Crystal  Space group  System  Theory  Vacuum work function [eV]
Nb3Mg  P42/n  (101) surface  ML-DFT-r2SCAN  3.81
UAuZn2(2 1 0) surface  No. 8  -  ML-DFT-r2SCAN  3.76
Hf4AuGa3(0 1 1) surface  No. 25  -  ML-DFT-r2SCAN  4.23
AuNi2As2(1 0 0) surface  No. 129  -  ML-DFT-r2SCAN  4.87
Sc2Mg3Sr3(10-10) surface  No. 193  -  ML-DFT-r2SCAN  2.79
GaIr2O6(1 0 0) surface  No. 92  -  ML-DFT-r2SCAN  6.32
GeWN2(1 0 -1) surface  No. 11  -  ML-r²SCAN+rVV10  4.52
C6N(10-10) surface  No. 162  -  ML-DFT-r2SCAN  4.93
Zr4GeSi(1 0 0) surface  No. 124  -  ML-DFT-r2SCAN  3.78
Th3GaCo3Sn2  P3m1  (0001) surface  ML-DFT-r2SCAN  3.46
SrRuGe3(1 0 0) surface  No. 107  -  ML-DFT-r2SCAN  3.83
PrGa2Cu2(1 0 1) surface  No. 70  -  ML-DFT-r2SCAN  3.79